* (GeO2)0.64(SiO2)0.22(HfO2)0.14 glass: ML-r²SCAN with HSE06's shift (remark: a learned potential made the glass; this method failed a lab check) predicted Tauc optical gap 5.2 eV
* Ge16As13Sb28S43 glass: ML-r²SCAN with HSE06's shift (remark: a learned potential made the glass; this method failed a lab check) predicted Tauc optical gap 1.0 eV
* amorphous Si60P40: ML-r²SCAN with HSE06's shift (remark: a learned potential made the glass; this method failed a lab check) predicted Tauc optical gap 1.5 eV
* In27Sb31Se42 glass: ML-r²SCAN with HSE06's shift (remark: a learned potential made the glass; this method failed a lab check) predicted Tauc optical gap 0.5 eV
* (SiO2)0.567(TeO2)0.322(Al2O3)0.111 glass: ML-r²SCAN with HSE06's shift (remark: a learned potential made the glass; this method failed a lab check) predicted Tauc optical gap 4.2 eV
* (ZrO2)0.864(Ta2O5)0.068(Al2O3)0.068 glass: ML-r²SCAN with HSE06's shift (remark: a learned potential made the glass; this method failed a lab check) predicted Tauc optical gap 5.0 eV
* Si0.61B0.22Y0.17O1.313N0.328 glass: ML-r²SCAN with HSE06's shift (remark: a learned potential made the glass; this method failed a lab check) predicted Tauc optical gap 5.4 eV
* (ZrO2)0.824(Ta2O5)0.176 glass: ML-r²SCAN with HSE06's shift (remark: a learned potential made the glass; this method failed a lab check) predicted Tauc optical gap 4.9 eV
* As23Sb47Te13Se17 glass: ML-r²SCAN with HSE06's shift (remark: a learned potential made the glass; this method failed a lab check) predicted Tauc optical gap 0.4 eV
* Sn25Ge24Se51 glass: ML-r²SCAN with HSE06's shift (remark: a learned potential made the glass; this method failed a lab check) predicted Tauc optical gap 0.9 eV
* WO2.654N0.231 glass: ML-r²SCAN with HSE06's shift (remark: a learned potential made the glass; this method failed a lab check) predicted Tauc optical gap 3.7 eV
* amorphous Hf79Sr21 oxide: ML-r²SCAN with HSE06's shift (remark: a learned potential made the glass; this method failed a lab check) predicted Tauc optical gap 5.5 eV
* (SnO2)0.75(ZnO)0.14(TeO2)0.11 glass: ML-r²SCAN with HSE06's shift (remark: a learned potential made the glass; this method failed a lab check) predicted Tauc optical gap 2.4 eV
* Ni8Ge40Te5Se47 glass: ML-r²SCAN with HSE06's shift (remark: a learned potential made the glass; this method failed a lab check) predicted Tauc optical gap 1.1 eV
* Li0.39Mg0.33Hf0.28O0.872N0.142 glass: ML-r²SCAN with HSE06's shift (remark: a learned potential made the glass; this method failed a lab check) predicted Tauc optical gap 4.4 eV
* (SiO2)0.824(Al2O3)0.112(P2O5)0.065 glass: ML-r²SCAN with HSE06's shift (remark: a learned potential made the glass; this method failed a lab check) predicted Tauc optical gap 7.2 eV
* amorphous Sn64Si23In13 oxide: ML-r²SCAN with HSE06's shift (remark: a learned potential made the glass; this method failed a lab check) predicted Tauc optical gap 2.7 eV
* (SiO2)0.486(MgO)0.314(K2O)0.081(ZnO)0.119 glass: ML-r²SCAN with HSE06's shift (remark: a learned potential made the glass; this method failed a lab check) predicted Tauc optical gap 5.0 eV
* amorphous N78Y22 oxynitride with 14% N: ML-r²SCAN with HSE06's shift (remark: a learned potential made the glass; this method failed a lab check) predicted Tauc optical gap 4.3 eV
* amorphous Si57K25Na10B8 oxide: ML-r²SCAN with HSE06's shift (remark: a learned potential made the glass; this method failed a lab check) predicted Tauc optical gap 6.0 eV
* Si0.52Mg0.48O0.652N0.578 glass: ML-r²SCAN with HSE06's shift (remark: a learned potential made the glass; this method failed a lab check) predicted Tauc optical gap 4.7 eV
* B0.65Ca0.35O0.899N0.284 glass: ML-r²SCAN with HSE06's shift (remark: a learned potential made the glass; this method failed a lab check) predicted Tauc optical gap 5.3 eV
* (SrO)0.578(Lu2O3)0.102(SiO2)0.217(Al2O3)0.102 glass: ML-r²SCAN with HSE06's shift (remark: a learned potential made the glass; this method failed a lab check) predicted Tauc optical gap 5.1 eV
* (HfO2)0.626(SiO2)0.349(Bi2O3)0.026 glass: ML-r²SCAN with HSE06's shift (remark: a learned potential made the glass; this method failed a lab check) predicted Tauc optical gap 5.2 eV
* amorphous Si71Nb21Al8 oxynitride with 30% N: ML-r²SCAN with HSE06's shift (remark: a learned potential made the glass; this method failed a lab check) predicted Tauc optical gap 3.6 eV
* (Y2O3)0.571(Li2O)0.214(CaO)0.214 glass: ML-r²SCAN with HSE06's shift (remark: a learned potential made the glass; this method failed a lab check) predicted Tauc optical gap 5.1 eV
* (SiO2)0.419(La2O3)0.198(HfO2)0.383 glass: ML-r²SCAN with HSE06's shift (remark: a learned potential made the glass; this method failed a lab check) predicted Tauc optical gap 6.0 eV
* Si0.97Sr0.03O0.52N0.966 glass: ML-r²SCAN with HSE06's shift (remark: a learned potential made the glass; this method failed a lab check) predicted Tauc optical gap 4.9 eV
* amorphous Si72Zr28 oxynitride with 7% N: ML-r²SCAN with HSE06's shift (remark: a learned potential made the glass; this method failed a lab check) predicted Tauc optical gap 5.1 eV
* (Y2O3)0.798(Nb2O5)0.125(GeO2)0.077 glass: ML-r²SCAN with HSE06's shift (remark: a learned potential made the glass; this method failed a lab check) predicted Tauc optical gap 4.6 eV
* (BaO)0.641(Bi2O3)0.307(TiO2)0.052 glass: ML-r²SCAN with HSE06's shift (remark: a learned potential made the glass; this method failed a lab check) predicted Tauc optical gap 3.2 eV
* (Ta2O5)0.82(B2O3)0.18 glass: ML-r²SCAN with HSE06's shift (remark: a learned potential made the glass; this method failed a lab check) predicted Tauc optical gap 4.7 eV